Estimates, from a fitted model

ML-estimated elastic modulus [GPa]:
CoH8O12Re2 | 37
Y0.885Cr0.112Fe0.0001Mn0.0017 | 56
B3H12O2Rb | 18
Ta0.97Zr0.03C0.94 | 504
Fe3.3C0.7N0.86 | 210
Mn2RuO2 | 160
Ni1.98Pd1.32P | 160
CuIn2 | 74
Ti3Nb2B3N2 | 460
HfH10C4N4 | 26
Hf0.9Zr0.1C0.97 | 440
La0.44Bi2.56PO7 | 90
Ti0.88W0.12C | 480
V11Si8 | 290
Zr0.92Mn0.08 | 90
HfGeO3.6Se0.4 | 190
Hf3N | 200
H5C2ClN2 | 20
C9Hf2NV8 | 410
V2Ge0.54P0.46C | 310
Ba3MnO9V2 | 110
GdFe2O5 | 170
Cu3Pd4 | 140
Ce2O8TaV | 140
HO5PrW | 110
CeGaI | 47
ScSnZr2 (Fm-3m) | 110
Mo5GaB2 | 350
Ni4Sb4.25Si7.75 | 130
Cu3Si4 | 150
CaFe4P12 | 270
CeMn4Ge4Co2 | 170